Estimated by a model fitted to DFT

According to estimated r2SCAN+rVV10, D0a TaNi3 (010) on hexagonal Pd2Si (10-10) has an ideal work of separation of 4.15 J m-2.

According to estimated r2SCAN+rVV10, cubic HfO2 (110) on tetragonal Sr4P2O (001) has an ideal work of separation of 0.85 J m-2.

According to estimated r2SCAN+rVV10, η′-Cu6Sn5 (100) on orthorhombic BaZnF4 (010) (remark: this method failed a lab check: work of separation) has an ideal work of separation of 0.38 J m-2.

According to estimated r2SCAN+rVV10, trigonal BaMg2Sb2 (0001) on β-BeO2H2 (101) has an ideal work of separation of 0.7 J m-2.